{"compound": "GaK3O3", "space_group": "P2_1/c", "method": "ML-r2SCAN", "static dielectric constant": 9}
{"compound": "Nb2Sr3Li6O11", "space_group": "Pmma", "method": "ML-r2SCAN", "static dielectric constant": 17}
{"compound": "minyulite (KAl2(PO4)2F·4H2O)", "method": "ML-r²SCAN and r²SCAN+rVV10", "static dielectric constant": 5.9}
{"compound": "ordered AlAs0.5P0.5", "space_group": "Fmm2", "method": "ML-HSE06+D3", "static dielectric constant": 10}
{"compound": "SrMnO(BO3)", "space_group": "P213", "method": "ML-r²SCAN+U and HSE06", "static dielectric constant": 10}
{"compound": "CaZn2B6O12", "space_group": "C2/m", "method": "ML-r2SCAN", "static dielectric constant": 7}
{"compound": "PdGd2SnO5", "space_group": "P4/mbm", "method": "ML-r²SCAN and HSE06", "static dielectric constant": 20}
{"compound": "TaGaF6", "space_group": "R-3", "method": "ML-r²SCAN and HSE06", "static dielectric constant": 14}
{"compound": "NbMgO3F", "space_group": "P-1", "method": "ML-r²SCAN and HSE06", "static dielectric constant": 11}
{"compound": "ScPC2", "space_group": "I-42d", "method": "ML-r2SCAN", "static dielectric constant": 21}
{"compound": "Zn3(BO3)(PO4)", "space_group": "Cm", "method": "ML-r2SCAN", "static dielectric constant": 10}
{"compound": "MgNa3AsSO4", "space_group": "P3", "method": "ML-r2SCAN", "static dielectric constant": 6.3}